Within ML-r²SCAN, tetragonal Y3Mn3Ga2Pt in P4/nmm is found to have an estimated VBM–CBM gap of 0.00 eV.
Be2AsN3 in Cmc21 was studied in ML-r²SCAN, where its estimated VBM–CBM gap equals 4.22 eV.